# Predictions of a model fitted to DFT for materials that may not exist

When Si33.1Ge4.5O36.8N25.6 glass is calculated with ML-r2SCAN with HSE06's shift (remark: a learned potential made the glass; this method failed a lab check), the predicted Tauc bandgap E_g is 4.67 eV. When the Ru_Mn + Mn_Ru antisite pair in MnRuAs (P4/nmm, no. 129) (charge: 0) is calculated with ML-r2SCAN, the energy cost of swapping two nearby atoms is 1.15 eV. When AgSbO(O2) (C2/m) is calculated with ML-r2SCAN, the r2SCAN high-frequency relative permittivity is 4.37. We ran ML-r2SCAN on scandium-gallium-germanium-antimony glass (55 at.% Sc, 23 at.% Ga, 12 at.% Ge and 10 at.% Sb) (remark: a learned potential made the glass) and found that its dielectric constant κ (static) is 17.8. We ran ML-r2SCAN+rVV10 on Se30H30N6Zn4 (P-1) and found that its hole eff. mass is 3.7 mₑ. We ran ML-r2SCAN on a film of IrMo on Al2O3, with 7 interfacial O atoms per nm² (remark: a learned potential made the glass; this method failed a lab check) and found that its WF_eff is 5.69 eV. We ran ML-PBEsol+SOC on Ni2PdTe6 (P-31m, no. 162) and found that its ρ(300 K) is 25.2 uOhm cm. We ran ML-r2SCAN+rVV10 with HSE06 band edges on monolayer WSSe (S side down) on Mo(110) (remark: this method failed a lab check) and found that its electron Schottky barrier is 0.62 eV. We ran ML-r2SCAN+rVV10 on Nd6Dy3ScAl2O18 (R3) and found that its static dielectric constant is 25.2. We ran ML-r2SCAN on molybdenum-zirconium glass (69 at.% Mo and 31 at.% Zr) (remark: a learned potential made the glass; the modulus is about 15% above a fully relaxed glass's) and found that its Young's modulus E is 112 GPa. We ran ML-r2SCAN+rVV10 with HSE06 band edges on YGa2(0001) (P6/mmm) on top of CaAgP(10-10) (P-62m) (remark: this method failed a lab check) and found that its electron Schottky barrier is -0.03 eV. When Ti3Cr4N8 (C2/m) is calculated with ML-r2SCAN, the bare plasma frequency ω_pl is 1.87 eV. When an In3Ag8PPd6S9(31-2) slab (Cm, no. 8) is calculated with ML-r2SCAN+rVV10, the workfunction is 5.07 eV. We ran ML-r2SCAN+rVV10 on CoO(100) (Fm-3m) on SiSe2(010) (Ibam) (remark: this method failed a lab check) and found that its work of separation (WoS) is 0.42 J/m². When a Sb-on-Ge antisite defect in GeSb2Te4 (GST124) (R3m, no. 160) is calculated with ML-r2SCAN+rVV10 with HSE06 band edges (remark: further charges may be stable), the (+/0) donor level above the valence band is 0.39 eV. When KNb5O13 (Pbcm) is calculated with ML-GW (G₀W₀@r2SCAN), the predicted bandgap energy is 4.36 eV. When MgCdTeSe (R3m, no. 160) is calculated with ML-r2SCAN+rVV10, the bulk elastic modulus is 45.2 GPa. When a Cu(NO3)2·2H2O(100) slab (P2_1/c, no. 14) (from the bulk band edges) is calculated with ML-HSE06, the IP is 8.52 eV. We ran ML-HSEsol on TlIn16Se7S16 (Pmm2, no. 25) and found that its predicted bandgap energy is 1.12 eV. When germanium-silicon-tellurium-selenium glass (5 at.% Ge, 24 at.% Si, 43 at.% Te and 28 at.% Se) is calculated with ML-r2SCAN+rVV10 (remark: a learned potential made the glass), the formation energy is -0.12 eV per atom. When PbS(100) (Fm-3m) on AlSb(110) (F-43m) is calculated with ML-r2SCAN+rVV10 (remark: this method failed a lab check), the work of separation (WoS) is 0.56 J/m². When Sr2SeI2 (R-3m, no. 166) is calculated with ML-r2SCAN+rVV10, the hole eff. mass is 1.29 mₑ. We ran ML-r2SCAN on a NaGaGeO4(01-12) slab (R3, no. 146) and found that its IP is 6.29 eV. We ran ML-r2SCAN with HSE06 band edges on NbN on Ge(111) (remark: this method failed a lab check) and found that its electron Schottky barrier is 0.68 eV. We ran ML-r2SCAN+rVV10 on Zn26.6Sn8.4Si7.2O57.8 glass (remark: a learned potential made the glass) and found that its Young's modulus E is 98 GPa. We ran ML-r2SCAN and r2SCAN+rVV10 on Ge2Sb2Se5S2 (P6_3mc, no. 186) and found that its static dielectric constant is 25.4. We ran ML-r2SCAN+rVV10 with HSE06 band edges on Sm on Al's site in AuAlTe2 (Ibam) (in the growth that favours it most) (remark: further charges may be stable) and found that its formation energy (E_F = E_g/2) is 1.72 eV. We ran ML-r2SCAN on amorphous Nb60Mg31K9 oxide (remark: a learned potential made the glass) and found that its dielectric constant κ (static) is 17.6. When the O self-interstitial in RbNdMo2O8 (Pbcn, no. 60) is calculated with ML-HSE06 (remark: further charges may be stable; 4f levels left out), the (+/0) donor level above the valence band is 1.44 eV. We ran ML-HSE06 on KTlF4 (C2/m, no. 12) and found that its predicted bandgap energy is 4.74 eV. We ran ML-r2SCAN on Ac2Mn2O5 (C2/m) and found that its m_e* is 0.50 mₑ. We ran ML-r2SCAN on ErGaMoSc (F-43m) and found that its bare plasma frequency ω_pl is 3.87 eV.